Ag(Cl) alloy at 700 K / ML-r2SCAN / free energy of segregation to grain boundaries: -0.48 eV
amorphous 75SiO2-25SrO (mol%) / ML-r2SCAN+rVV10 (remark: a learned potential made the glass) / formation energy: -3.09 eV/atom
amorphous Si0.6Ta0.22Sc0.12Al0.06O1.162N0.572 / ML-r2SCAN (remark: a learned potential made the glass) / predicted gap with tail states: 2.70 eV
amorphous 73.6GeO2-22.8SiO2-3.6Bi2O3 (mol%) / ML-r2SCAN (remark: a learned potential made the glass) / static dielectric constant: 5.75
FrCsSnPdF8 [C2/m] / ML-HSE06 / predicted band gap: 4.12 eV
cobalt (0001) on top of Si-terminated FeSi-type cobalt monosilicide (111) / ML-r2SCAN+rVV10 (remark: this method failed a lab check) / work of separation: 3.82 J/m²
NiMn2O6F·2H2O [C2/m, No. 12] / ML-r2SCAN+rVV10 / shear modulus: 47.3 GPa
Y3Ir2Ga7 [Cmmm, No. 65] / ML-r2SCAN / predicted band gap: 0.00 eV
ScPd4Ga6 [P-6m2, No. 187] / ML-r2SCAN / shear modulus: 26.9 GPa
Cu3As [Cmcm, No. 63] / ML-r2SCAN / shear modulus: 33.5 GPa
1L-PdS2 contacted by cobalt disilicide (111) / ML-r2SCAN+rVV10 with HSE06 band edges (remark: this method failed a lab check) / electron barrier: 0.76 eV
GaP3O9 [P21/c, No. 14] / ML-HSE06 / electronic permittivity: 2.42
Pt(Mg) alloy at 450 K / ML-r2SCAN / free energy of segregation to grain boundaries: 0.00 eV
Ca4CeZr3O12 [Im-3m, No. 229] / ML-r2SCAN / formation energy: -3.46 eV per atom
Si2TeS2 [Cc, No. 9] / ML-r2SCAN+rVV10 / mean lattice thermal conductivity with one isotope of each element at 300 K by the Boltzmann equation in r2SCAN: 0.93 W/(m K)
BaCu3 [Pmmn, No. 59] / ML-r2SCAN / formation energy: 0.00 eV per atom
TiZn2TeSe3 [P1, No. 1] / ML-r2SCAN+rVV10 / bulk modulus: 38.5 GPa
amorphous Fe48Mo30Si11Cr11 / ML-r2SCAN (remark: a learned potential made the glass; the modulus is about 15% above a fully relaxed glass's) / Young's modulus: 155 GPa
CoVO4 [P2/c, No. 13], Sn_Co defect / ML-r2SCAN with HSE06 band edges (remark: further charges may be stable) / transition level above valence band (+1/0): 2.05 eV
MnV3O8 [Cm, No. 8] / ML-PBEsol+U (remark: without LO-TO splitting) / highest zone-center phonon: 899 cm⁻¹
amorphous Ga11As5S41Se43 / an ML model of a learned potential / density: 3.40 g/cm³
orthorhombic hafnium disilicide (021)/trigonal tantalum hemicarbide (0001) / ML-r2SCAN+rVV10 (remark: this method failed a lab check) / work of separation: 4.33 J/m²
amorphous 81.5ZnO-8.7Ga2O3-9.8WO3 (mol%) / ML-r2SCAN+rVV10 (remark: a learned potential made the glass) / formation energy: -1.75 eV/atom
Na2BeO2 [Fmmm] / ML-r2SCAN / static dielectric constant: 6.38